Surrogate-model predictions

According to ML-hybrid DFT (HSE06), a pair made of substitutional C on the N site and interstitial vanadium in β-Si3N4 (space group P63/m) has a binding energy (positive if they attract) (C_N(-1) + vanadium_i(+2) → C_N–vanadium_i(+1)) of 2.36 eV.